Crystal  Symmetry  Case  Theory  Remark  Result
triclinic AgGa7Se7Te2  P-1, #2  -  ML-r²SCAN and r²SCAN+rVV10  -  static dielectric constant 10.0
hexagonal La3NaS7Si  P63, #173  -  ML-DFT-r2SCAN  without LO-TO splitting  ω_max(Γ) 535 cm-1
monoclinic AsNaO5S  C2/c, #15  -  ML-DFT-r2SCAN  -  shear modulus G 20.9 GPa
orthorhombic N6Ti4Zr  Cmcm, #63  neutral nitrogen vacancy (V_{N}), at the N-rich extreme  ML-DFT-r2SCAN  -  energy of formation 2.66 eV
tetragonal Fe6Mo  P4/mmm, #123  -  ML-DFT-r2SCAN  -  estimated bandgap energy 0.00 eV
monoclinic Al3Ni2Y4  P2/m, #10  -  ML-DFT-r2SCAN  -  estimated bandgap energy 0.00 eV
orthorhombic Si5Sn  Imm2, #44  copper interstitial defect (Cu_{i})  ML-r²SCAN with HSE06 band edges  further charges may be stable  acceptor ionization energy (1-/0) 0.96 eV
rhombohedral Ir3OPa2Ti3(11-20) slab  R-3, #148  -  ML-DFT-PBEsol  -  γ_surf 1.97 J/m^2
hexagonal Fe3Ge2Sc(11-20) slab  P6/mmm, #191  -  ML-DFT-r2SCAN  -  work function Φ 3.97 eV
KMn4VCuO10  P-1  -  ML-r²SCAN+U  -  shear modulus G 34.8 GPa
monoclinic AsSc4Se2Si  P2/m, #10  -  ML-DFT-r2SCAN  -  estimated bandgap energy 0.00 eV
trigonal Au8Fe2Mn3NiU2  P-3m1, #164  -  ML-DFT-r2SCAN  -  formation energy from the elements -0.23 eV/atom